Formula; Symmetry; Functional; Daylight transmittance of a 10 nm film [%]
Ca2Au3In4; Pnma, orthorhombic; ML-r²SCAN; 21.5
La3NiZn2; P4/mmm; ML-r²SCAN; 22.4
Y5MgNb8CoPt5; Pm, monoclinic; ML-r²SCAN; 20.7
Co2Zn5; C2/c; ML-r²SCAN; 21.4